Predictions of a model fitted to DFT for possibly hypothetical materials (not calculations):

ML-r²SCAN+U predicts that monoclinic Mg2Pd3O8 (C2/m) has a zero point energy of 75 meV/atom. ML-r2SCAN gives tetragonal Th2Al16Ir7Ru (I-4) a reflectance (650 nm) of 47 %. ML-r²SCAN+U predicts that monoclinic CuCo4O5 (Pc) has a Debye temperature of the mean phonon frequency of 602 K. ML-r2SCAN predicts that rhombohedral Ca2SBr2 (R-3m) has a hole mass (along c) of 1.5 m_e.